Estimated by a model fitted to DFT

InBi(001) (P4/nmm) deposited on WSi2(001) (I4/mmm) | ML-r²SCAN+rVV10 | work of separation 1 J/m²
Be(0001) on ReO3(110) (rhenium trioxide structure) | ML-r²SCAN+rVV10 (remark: this method has passed no lab check, and failed one on pairs that react) | work of separation 2 J/m²
Ru(10-11) (P6_3/mmc) deposited on BaSiO3(001) (P2_12_12_1) | ML-r²SCAN+rVV10 (remark: this method failed a lab check: work of separation) | work of separation 0.9 J/m²
Mg3NF3(100) (Pm-3m) deposited on VFeSb(110) (F-43m) | ML-r²SCAN+rVV10 | work of separation 1.1 J/m²
Im-3m W(100) on Pnnm CuSe2(101) | ML-r²SCAN+rVV10 | work of separation 4.4 J/m²
P63/mmc Hf(0001) on C2/c SrGa4O7(100) | ML-r²SCAN+rVV10 (remark: this method failed a lab check: work of separation) | work of separation 3.5 J/m²
Cmcm TiSi2(010) on Fm-3m ZrB12(100) | ML-r²SCAN+rVV10 | work of separation 3.9 J/m²
P6/mmm ScB2(11-20) on Pm-3m ScAl3(100) | ML-r²SCAN+rVV10 | work of separation 3 J/m²
Mo5Ge3(100) (I4/mcm) deposited on Au(111) (Fm-3m) | ML-r²SCAN+rVV10 | work of separation 2.3 J/m²
GdScO3(100) (Pnma) deposited on AlSb(110) (F-43m) | ML-r²SCAN+rVV10 | work of separation 1.1 J/m²
ScB2(11-20) (P6/mmm) deposited on PrOCl(001) (P4/nmm) | ML-r²SCAN+rVV10 (remark: this method failed a lab check: work of separation) | work of separation 0.5 J/m²
LaRh(010) (Cmcm) deposited on Co2FeAl(110) (Fm-3m) | ML-r²SCAN+rVV10 | work of separation 2.6 J/m²
P-3m1 PtTe2(0001) on Fm-3m Pd(110) | ML-r²SCAN+rVV10 | work of separation 2.1 J/m²
LaS(100) (Fm-3m) deposited on Ba5Ta4O15(0001) (P-3m1) | ML-r²SCAN+rVV10 (remark: this method failed a lab check: work of separation) | work of separation 0.8 J/m²
Pm-3m HfRu(111) on Pm-3m ScRh3(111) | ML-r²SCAN+rVV10 | work of separation 4.1 J/m²
CoPt(101) (P4/mmm) deposited on LiO(0001) (P6_3/mmc) | ML-r²SCAN+rVV10 (remark: this method failed a lab check: work of separation) | work of separation 1 J/m²
CoAl(110) bonded to W-terminated W2B(001) | ML-r²SCAN+rVV10 (remark: this method has passed no lab check, and failed one on pairs that react) | work of separation 5.1 J/m²
Ir3Si(110) (I4/mcm) deposited on TiO2(110) (P4_2/mnm) | ML-r²SCAN+rVV10 (remark: this method failed a lab check: work of separation) | work of separation 1.5 J/m²
MoS2(0001) (P6_3/mmc) deposited on Rb2PtS2(011) (Immm) | ML-r²SCAN+rVV10 | work of separation 0.4 J/m²
Hf(0001) on TiAl-ended Ti3AlN(001) (antiperovskite structure) | ML-r²SCAN+rVV10 (remark: this method has passed no lab check, and failed one on pairs that react) | work of separation 3.6 J/m²
LaSeF(10-10) (P6_3/mmc) deposited on SrAgP(10-10) (P6_3/mmc) | ML-r²SCAN+rVV10 | work of separation 1.2 J/m²
Pt3Ge2(100) (Pnma) deposited on W5Si3(110) (I4/mcm) | ML-r²SCAN+rVV10 | work of separation 4.2 J/m²
Zr2InN(10-10) (P6_3/mmc) deposited on PtSe2(0001) (P-3m1) | ML-r²SCAN+rVV10 | work of separation 1.2 J/m²
Cd(10-10) (P6_3/mmc) deposited on MoP(10-11) (P-6m2) | ML-r²SCAN+rVV10 | work of separation 2.2 J/m²